ML-r2SCAN+rVV10 with HSE06 band edges gives Fm-3m Al(110) on Pnma LaScO3(100) (remark: this method failed a lab check) an electron Schottky barrier of 1.8 eV.

an ML model of a dielectric-dependent hybrid + spin-orbit coupling gives KNbO3/SrGeO3 grown on SrTiO3(001) (remark: this method failed a lab check) a VBO (KNbO3 − SrGeO3) of -0.2 eV.

ML-hybrid DFT (HSE06) gives the (100) surface of CaO (space group Fm-3m) (from the bulk band edges) an ionisation energy of 5.0 eV.

an ML model of a dielectric-dependent hybrid + spin-orbit coupling predicts that CaSnO3/K0.5Ag0.5Ta0.75Nb0.25O3 grown on NaSbO3(001) (remark: this method failed a lab check) has a VBO (CaSnO3 − K0.5Ag0.5Ta0.75Nb0.25O3) of -1.2 eV.

ML-DFT (r2SCAN) predicts that hexagonal Bi3(TeO6)(BO3) (space group P6_3) has an E_f of -1.5 eV atom⁻¹.

ML-r2SCAN+rVV10 predicts that Ta0.52Te0.43Pb0.05O2.21 glass (remark: a learned potential made the glass) has a mass density (ρ) of 6.7 g/cc.

ML-r2SCAN+rVV10 gives Al0.92Si0.08O1.54 glass (remark: a learned potential made the glass) a per-atom formation energy of -3.2 eV atom⁻¹.

ML-RPBE predicts that monoclinic Cu5Pt7 (001) (space group C2/m) has a DFT (RPBE) adsorption energy for S* of -1.1 eV.

ML-r2SCAN+rVV10 gives Rb3K2SnP3 (space group P1) (temperature: 300) a direction-averaged phonon thermal conductivity of the isotopically pure crystal at 300 K from the Boltzmann transport equation with r2SCAN of 0.5 W/(m·K).

ML-r2SCAN on a learned potential's paths gives F hopping between interstitial positions in hexagonal Sr5(PO4)3F (space group P6_3/m) (ion charge: -1, path: the easiest) a diffusion barrier of 0.0 eV.

ML-DFT (PBEsol) predicts that UZr3C4 (space group Cmmm) has a K0 of 227 GPa.

ML-DFT (r2SCAN) gives cubic GaAl26P27 (111) (space group F-43m) an ionisation energy of 5.7 eV.

ML-r2SCAN+rVV10 predicts that orthorhombic Ba2SnO4 (121) (space group Imma) has a surface energy per unit area of 1.0 J/m2.

ML-r2SCAN+rVV10 predicts that monoclinic Ba9In3S4Br3O8 (space group P2_1/c) (remark: without LO-TO splitting) has a highest phonon wavenumber at q = 0 (without LO–TO splitting) of 599 cm⁻¹.

ML-r2SCAN+rVV10 predicts that Hf0.77Ta0.23O2.115 glass (remark: a learned potential made the glass) has a mass density (ρ) of 9.2 g/cc.

ML-r2SCAN with HSE06's shift gives Zr0.43Hf0.25Si0.18La0.14O1.93 glass (remark: a learned potential made the glass; this method failed a lab check) a predicted Eg (Tauc) of 5.4 eV.

ML-r2SCAN+rVV10 predicts that single-layer WSSe (Se side down) supported on PdTe2 has an unrelaxed interfacial cleavage energy of 0.3 J/m2.

ML-r2SCAN+rVV10 gives orthorhombic MnZrSe3 (space group Fmmm) a shear modulus μ of 30 GPa.

ML-r2SCAN+rVV10 with HSE06 band edges predicts that LaPt2(111) [Fd-3m]/MgAl2Se4(0001) [R-3m] (remark: this method failed a lab check) has an electron Schottky barrier of 0.1 eV.

ML-r2SCAN with HSE06 band edges gives the NbPd3/4H-SiC(0001) metal-semiconductor junction (remark: this method failed a lab check) an electron Schottky barrier of 1.6 eV.

ML-r2SCAN+rVV10 gives hexagonal Cr2Pt2WSe6 (space group P6_3) a predicted E_gap of 0.0 eV.

ML-hybrid DFT (HSE06) predicts that the (001) surface of Rb2SrUTe4 (space group C2) (from the bulk band edges) has an ionisation energy of 2.8 eV.

ML-r2SCAN+rVV10 gives trigonal TlCr5Te8 (space group P3m1) a plasma frequency ωp of 1.2 eV.

ML-DFT (r2SCAN) predicts that orthorhombic YTiSn3 (110) (space group Pmn2_1) has an energy of hydrogen adsorption with the regularized-restored SCAN (r²SCAN) functional of -0.5 eV.

ML-HSE06 on a learned potential's paths predicts that Mg migration by the interstitial mechanism in MgSe (space group F-43m) (charge: 2, path: the easiest) has a diffusion barrier of 0.9 eV.

ML-r2SCAN with hybrid band edges gives an amorphous Nd0.6La0.4O0.91N0.39/single-layer WSe2 stack (remark: a learned potential made the glass; this method failed a lab check; 4f levels left out) a conduction band offset (Nd0.6La0.4O0.91N0.39 relative to WSe2) of 1.9 eV.

ML-DFT (r2SCAN) predicts that amorphous Zr65Ti29Hf6 (remark: a learned potential made the glass) has a mass density (ρ) of 6.5 g/cc.

ML-r2SCAN+rVV10 with HSE06 band edges predicts that Ir(001)/Nb2O5(111) has an electron Schottky barrier of 0.9 eV.

ML-r2SCAN+rVV10 predicts that a two-layer NbCoTe2 slab (remark: this method failed a lab check) has a W_sep of 0.37 J/m2.

ML-DFT (r2SCAN) predicts that tetragonal Ti2ZnIn (space group I4/mmm) has an E_f of -0.2 eV atom⁻¹.

ML-r2SCAN+rVV10 gives triclinic C26H26Cd2Br4O10 (space group P-1) a mh of 8 m0.

ML-DFT (r2SCAN) predicts that orthorhombic Ta2Ru3Pt3 (space group Pmmm) has a plasma frequency ωp of 4.8 eV.